Estimates, from a fitted model

compound | ML-estimated Debye temperature [K]
C3RhY2: 467
F5MnNa3: 417
Cs7NbP4 [#31]: 122
Eu4Mg2O15SeSi3: 454
AuBi: 123
SrMn1.96Ni0.04Sb2: 236
O8Se2Zr: 379
BiCdK [#129]: 144